Zr5CoRu4 intermetallic (P4/mmm) by ML-DFT-r2SCAN => states at the Fermi level 0.342 per eV per atom
Rh3Pd4IrSc4La3Ca (P4/nmm) by ML-DFT-r2SCAN => permittivity at 633 nm (ε2) 14.6
ScMnNb4 intermetallic (F-43m) by ML-DFT-r2SCAN => absorption of a small sphere in water (700 to 1350 nm) 3.60 μm²/μm³
ZrNiSi (Pnma) by ML-DFT-r2SCAN => states at Fermi level 0.138 per eV per atom
palladium platinum germanide Pd2PtGe3 (Pnma) by ML-DFT-r2SCAN => daylight through a 10 nm film 20.6 %
KF(100)/CaMoO4(101) junction by ML-r2SCAN+rVV10 => shortest distance across 2.23 Å
Na2SrGeSe4 (Ama2) by ML-DFT-r2SCAN => hole Frohlich coupling 2.86
ScCoAuZn intermetallic (Pmmm) by ML-DFT-r2SCAN => reflectance (dip in reflectance) 49.4 %
Sr5Ta4O15 (Pc) by ML-DFT-r2SCAN => hydrostatic bulk modulus 132 GPa
melt-quenched amorphous Zr–H (82 at.% Zr and 18 at.% H, density 1.725 g/cm³) by ML-r2SCAN+rVV10 (remark: a learned potential made the glass; the potential biases the coordination) => mean coordination 9.1
SrScAu2 intermetallic (R-3m) by ML-DFT-r2SCAN => longitudinal sound speed 3.22 km/s
Sr4Nd3Si (Pmm2) by ML-DFT-r2SCAN => interband ε2 (5 eV) 3.29
La2Mg11Al4Ir4 intermetallic (P-6m2) by ML-DFT-r2SCAN => resistivity times mean free path along worst axis 35.1 ×10⁻¹⁶ Ω m²
IrOsSiP7 (P1) by ML-DD-r2SCANH with spin-orbit coupling => excess of the least direct gap over the band gap by DD-r2SCANH 0.180 eV
CuGd2RbSeS3 (Cmcm) by ML-r2SCAN+rVV10 and r2SCAN => hole polaron mass 1.41 m_e
melt-quenched amorphous Si0.716C0.284:H (19 at.% H, density 2.223 g/cm³) by ML-r2SCAN+rVV10 (remark: a learned potential made the glass) => mean bond length 2.109 Å
cobalt bismuth selenide CoBiSe3 (Pnma) by ML-r2SCAN+rVV10 => cohesive energy 3.47 eV/atom
silver aluminum telluride Ag3AlTe3 (P21/c) by ML-r2SCAN+rVV10 => distance to the next valence band 0.017 eV
CdO4F2 (P-1) by ML-r2SCAN+rVV10 => vibrational free energy (600 K) -124 meV/atom
In0.125Ga0.875As/In0.375Ga0.625P on GaAs(001) by ML-HSE06 with spin–orbit coupling => estimated first layer's gap 1.09 eV
radium hafnium tungsten oxide Ra2HfW3O13 (P1) by ML-DFT-r2SCAN => r2SCAN gap without the coupling 3.81 eV
CaZrPt (P4/nmm) by ML-DFT-r2SCAN => lowest plasmon 11.8 eV
Y2AuZn intermetallic (P4/mmm) by ML-DFT-r2SCAN => interband ε2 (1 eV) 28.4
cesium titanium oxide Cs4TiO4 (P21/c) by ML-r2SCAN shifted to the HSE06 gap => onset of direct absorption at 1 per μm 4.97 eV